Properties predicted by machine learning for known or invented materials (not calculations):

When amorphous S oxynitride with 5% N is calculated with ML-r2SCAN (remark: a learned potential made the glass), the predicted E_gap (incl. tail states) is 3.67 eV.
We ran ML-r2SCAN+D3 on amorphous Si11Se81Sb8 (remark: a learned potential made the glass) and found that its predicted gap without tail states is 1.54 eV.